Estimates from a network trained on simulations for known or invented materials (not first-principles results)

| formula | space group | method | remark | result |
|---|---|---|---|---|
| CoCrOSb | P4/mmm, tetragonal | ML-r2SCAN | probably metallic, and in good metals electrons carry most of the heat | glass limit of κ_lat 0.90 W/m·K |
| NbNi3Ge3Ir3 | C2/c | ML-r2SCAN | - | stiffness coefficient c33 345 GPa |
| Sn(SCO)2 | P-1 | ML-r2SCAN+rVV10 shifted to the HSE06 gap | - | absorption threshold for vertical transitions at α = 1 μm⁻¹ 3.30 eV |
| melt-quenched amorphous Ge20.9Si10.1Al2.7O66.2 | - | ML-r2SCAN+rVV10 | a learned potential made the glass | mean cation coordination number 4.02 |